compound & symmetry & case & functional & remark & result \\
\hline
YBe2B13 & Cmmm & - & ML-r²SCAN & - & shear elastic modulus 147 GPa \\
NpSr2Ge2 & I4/mmm & - & ML-GGA-PBEsol & - & room-temperature resistivity 118 μΩ-cm \\
amorphous Se-Ge (27 at.% Ge, balance Se) & - & - & ML-r²SCAN+rVV10 & a learned potential made the glass & density ρ 4.11 g/cm^3 \\
BiGa2Al(BO3)4 & C2 & - & ML-r²SCAN & - & static ε_r 13.5 \\
ScGeO3 & P-31m & scandium-site zinc (ZnSc) & an ML model of the study of a defect (r²SCAN, against HSE06's band edges, with one trapped carrier's self-interaction removed) & further charges may be stable & E_form (mid-gap Fermi level, growth conditions favoring the defect) 0.98 eV \\
Mg4InGa4B3Se12S4 & Imma & - & ML-r²SCAN & - & direction-averaged coefficient of linear thermal expansion (CLTE) at room temperature 8.2 ppm/K \\
VPt2 contact to ZnTe(110) & - & - & ML-r²SCAN with HSE06 band edges & this method failed a lab check & electron Schottky barrier 1.11 eV \\
amorphous yttrium aluminum calcium oxide (Y0.72Al0.16Ca0.12O1.44) & - & - & ML-r²SCAN with HSE06's shift & a learned potential made the glass; this method failed a lab check & predicted optical band gap (Tauc) 5.28 eV \\
a-HfO2 with a crystalline HfTi metal gate & - & - & ML-r²SCAN & a learned potential made the glass & W_sep (unrelaxed) 4.27 J m⁻² \\
Rb2UO2(As2O7) & Pmmn & rubidium vacancy (VRb) & ML-r²SCAN with HSE06 band edges & further charges may be stable & acceptor ionization energy (0/−1) 1.35 eV \\
(0001) CsYS2 surface & R-3m & - & ML-r²SCAN+rVV10 & - & E_vac − E_VBM 1.87 eV \\
a-Pr0.6Sc0.4O1.5–GaN interface & - & - & ML-r²SCAN with hybrid band edges & a learned potential made the glass; this method failed a lab check; 4f levels left out & conduction band offset (insulator relative to the semiconductor) 1.59 eV \\
Au2O3(010) (Fdd2) deposited on LaYO3(100) (Pnma) & - & - & ML-r²SCAN+rVV10 with HSE06 band edges & - & valence band offset (film relative to the substrate) 0.54 eV \\
Ba4Ac2Te2S5 & P4/mbm & neutral actinium vacancy (VAc), actinium-rich environment & ML-r²SCAN+rVV10 & - & defect formation enthalpy ΔH_f 7.99 eV \\
La2GeSi2 & Pnnm & - & ML-r²SCAN & - & plasma energy 3.00 eV \\
TiAl(101) bonded to ThO2(110) & - & - & ML-r²SCAN+rVV10 with HSE06 band edges & - & electron Schottky barrier 2.01 eV \\